* PtBi intermetallic (#194): ML-r²SCAN room-temperature resistivity 12.8 μΩ-cm
* As2S2Se (#166): ML-r²SCAN+rVV10 average linear thermal expansivity at T = 300 K 21.0 ppm/°C
* TiAl(101) on CaWO4(001) (scheelite structure): ML-r²SCAN+rVV10 with HSE06 band edges n-type SBH 0.98 eV
* V3NiIr2 intermetallic (#65): ML-r²SCAN plasma frequency 4.66 eV
* Ag2Al2SeTe3 (#3): ML-HSE predicted band gap 2.03 eV
* Ti3Co4SiSn2W2 (#1): ML-r²SCAN ΔEf -0.33 eV atom⁻¹
* AuScTe3 (R-3m): ML-r²SCAN room-temperature resistivity 87 μΩ-cm
* cubic magnesium sulfide (100) on a rhombohedral Te4O9(0001) substrate: ML-r²SCAN+rVV10 (remark: this method failed a lab check) work of separation (WoS) 0.43 J m-2
* tetragonal lithium hydroxide (001)/tetragonal Sr3Ti2O7(001): ML-r²SCAN+rVV10 with HSE06 band edges valence band offset (LiOH relative to Sr3Ti2O7) -2.02 eV
* monolayer PbI2 on ZrTe2: ML-r²SCAN+rVV10 unrelaxed work of separation W_sep 0.20 J m-2
* CuAuPSe3 (#11): ML-r²SCAN predicted band gap 0.00 eV
* Ta3Ti–a-HfO2 interface, interfacial oxygen 4.5 nm⁻²: ML-r²SCAN (remark: a learned potential made the glass) unrelaxed work of separation 3.43 J m-2
* Hf2TiGa3Si3 (hafnium titanium gallium silicide) (#164): ML-r²SCAN bulk elastic modulus 121 GPa
* PaSO3F (#11): ML-r²SCAN+rVV10 me* 14.1 m₀
* Rb2MnHf2Se6 (rubidium manganese hafnium selenide) (#12): ML-r²SCAN+rVV10 ΔEf -1.49 eV atom⁻¹
* BiAsS4 (#82): ML-r²SCAN modulus of elasticity in shear 10.2 GPa
* YTaO2(SeO3)2 (#39): ML-HSE high-frequency dielectric constant 3.82
* Nb4SiGePt6 (P-31m): ML-r²SCAN modulus of elasticity in shear 102 GPa
* LiTi5Os4 intermetallic (#12), (101) face: ML-r²SCAN E_vac − EF 4.17 eV
* LiLa3InGaSe8 (#122): ML-HSE predicted band gap 2.49 eV
* Sr(OH)Cl(10-10) surface (#186), from the bulk band edges: ML-r²SCAN E_vac − E_VBM 7.17 eV
* glassy Ge–As–Te–S (24 at.% Ge, 26 at.% As, 18 at.% Te and 32 at.% S): ML-r²SCAN (remark: a learned potential made the glass) zero-frequency dielectric constant 12.9
* CsRh9AgSiSb2 (#38): ML-r²SCAN bulk elastic modulus 76 GPa
* Ca2Cr2WF13 (calcium chromium tungsten fluoride) (#2): ML-r²SCAN+U and HSE06 static relative permittivity 5.93
* Sr(SeCN)2 (#15), interstitial nitrogen: ML-HSE (remark: further charges may be stable) trap level Et − Ev (-1/0) 2.02 eV
* LaMg2Co9 intermetallic (#166), (10-14) face: ML-r²SCAN E_vac − EF 3.55 eV
* NaCr3Ge2 (sodium chromium germanide) (#74), (010) face: ML-r²SCAN surface formation energy 0.81 J m-2
* AlGeAsO6 (#163): ML-HSE predicted band gap 4.67 eV
* CeN2 (Pa-3), As on N's site: an ML model of the study of a defect (r²SCAN, against HSE06's band edges) (remark: further charges may be stable) ΔEf of the defect at midgap under optimal growth conditions for its formation 2.70 eV
* amorphous As37Ga18Se45: an ML model of a learned potential dens. 4.54 g/cc
* glassy BaAlSiPOx (Ba:Al:Si:P = 50:30:14:6): ML-r²SCAN+rVV10 (remark: a learned potential made the glass) tensile modulus 53 GPa
* SrxCa1−xSnO3 (x = 0.5)/lead hafnate interface, coherently strained to (001)-oriented SrTiO3: an ML model of a dielectric-dependent hybrid + SOC (remark: this method failed a lab check) valence band offset (Sr0.5Ca0.5SnO3 relative to PbHfO3) -1.55 eV